# Approximate values from a learned model for real and hypothetical materials (not simulated directly)

Rb2SrF3Cl (space group Immm, #71) by ML-r2SCAN+rVV10 → conduction-band effective mass 0.52 m₀